Approximate values: calculated results with some random noise added.

This section concerns a complex of an interstitial H atom and an O vacancy in tetragonal HfSiO4 (I4_1/amd), whose pairing energy (V_O^{0} + H_i^{-1} → (V_O-H_i)^{-1}, positive if bound) in approximate PBE0 is 0.38 eV.
The value we adopt for the approximate HSE06 with spin–orbit coupling electron SBH shift of a-Ti0.50(Si,Ge)0.50/Si0.5Ge0.5 interface model 7 with In_Ge in plane 1 (site 3, first shell of 2 Ge and 2 Si) is about 0.4 eV.
The pairing energy (S_O^{0} + V_Zn^{+1} → (S_O-V_Zn)^{+1}, positive if bound) obtained with approximate r²SCAN for a complex of a Zn vacancy and a S dopant on an O site in ZnO (remark: S_O–v_Zn can rearrange into a lower defect) is about 1.83 eV.
In the case of trigonal HfS2(0001) with a tetragonal NaMgAs(001) overlayer, the Ev(NaMgAs) - Ev(HfS2) from approximate r2SCAN+rVV10 with HSE06 band edges is 1.5 eV.
Approximate HSE pairing energy (Fermi level in the middle of the gap, positive if bound) for a complex of an O dopant on a C site and an As dopant on a Si site in 4H-SiC: 0.78 eV.
Entry for the Fe-for-Ga or Fe-for-In substitution at the heterointerface of In0.5Ga0.5As on (001)-oriented InP (1.43×10¹⁴ per cm²): approximate HSE change in the band offsets of In0.5Ga0.5As relative to InP = about -0.01 eV.
Based on approximate r²SCAN, the segregation energy relative to bulk silicon for zinc substituted for germanium or silicon at the interface of Si0.5Ge0.5 grown on Si(110) (1.19×10¹⁴ per cm²) (remark: the alloy is an ordered stand-in) is estimated at -0.41 eV.
